# Learned estimates of DFT results for materials that may not exist

With ML-HSE06 hybrid DFT, we obtain for monoclinic Na$_{2}$ZnBe$_{2}$O$_{4}$ (space group Cm) an optical polarizability of 8.3 Å³ per formula unit. With ML-HSE06 hybrid DFT, we obtain for trigonal Ag$_{2}$ScInS$_{4}$ (space group P-3m1) an optical polarizability of 27.7 Å³ per formula unit. With ML-HSE06 hybrid DFT, we obtain for monoclinic LiSi$_{6}$N$_{4}$ (space group Cc) an optical polarizability of 21.9 Å³ per formula unit. With ML-HSE06 hybrid DFT, we obtain for trigonal Cs$_{2}$VSe$_{4}$ (space group P-3m1) an optical polarizability of 34.4 Å³ per formula unit. With ML-HSE06 hybrid DFT, we obtain for monoclinic calcium pyrovanadate (space group C2/m) an optical polarizability of 17.1 Å³ per formula unit. With ML-HSE06 hybrid DFT, we obtain for orthorhombic Cs$_{2}$Zn$_{3}$Po$_{4}$ (space group Ibam) an optical polarizability of 54.5 Å³ per formula unit. With ML-r²SCAN and r²SCAN+rVV10, we obtain for orthorhombic La$_{2}$OSe$_{2}$ (space group Immm) an optical polarizability of 19.0 Å³ per formula unit. Calculations on orthorhombic aluminum oxyfluoride (space group Pmmn) with ML-HSE06 hybrid DFT yield an optical polarizability of 2.49 Å³ per formula unit.